These calculated values have been blurred a little, so none is exact.

Next is a complex of Mg substituting for Hf and Zr substituting for Hf in monoclinic hafnium oxide (#14), where approximate PBE0 puts the binding energy for Mg_Hf′′ + Zr_Hf^× ⇌ (Mg_Hf-Zr_Hf)′′ (positive means attraction) at 0.05 eV.
The binding energy for Hf_Si^× + V_Si′′′′ ⇌ (Hf_Si-V_Si)′′′′ (positive means attraction) for a complex of Hf substituting for Si and a missing Si atom in β-silicon nitride (remark: Hf_Si–v_Si(-4) may not be converged; Hf_Si–v_Si can rearrange into a lower defect; v_Si(-4) may not be converged; v_Si can rearrange into a lower defect), according to approximate DFT-HSE06, is about 2.00 eV.
Evaluating the binding energy for N_O′ + N_O′ ⇌ (N_O-N_O)′′ (positive means attraction) for N on O's site next to N on O's site in ZrSiO4 (I41/amd) with approximate DFT-r2SCAN gives about -0.18 eV.
As for a complex of Al substituting for Zn and the F interstitial in IGZO (#10, ordered arrangement of the alloy atoms) (remark: the host may rearrange around Al_Zn–F_i(+1); F_i can rearrange into a lower defect), the binding energy for Al_Zn^• + F_i^× ⇌ (Al_Zn-F_i)^• (positive means attraction) with approximate PBE0 comes out at about 0.40 eV.
Applied to a complex of O substituting for F and O substituting for F in α-calcium fluoride, approximate DFT-HSE06 gives the binding energy for Fermi energy at mid-gap (positive means attraction) as 0.4 eV.
Next is a complex of the H interstitial and a N interstitial in aluminum nitride, where approximate DFT-HSE06 puts the binding energy for H_i^• + N_i^• ⇌ (H_i-N_i)^•• (positive means attraction) at -0.37 eV.
For a complex of Al substituting for Ga and S substituting for N in gallium nitride, the binding energy for Fermi energy at mid-gap (positive means attraction) at the approximate DFT-HSE06 level of theory is about 0.0 eV.
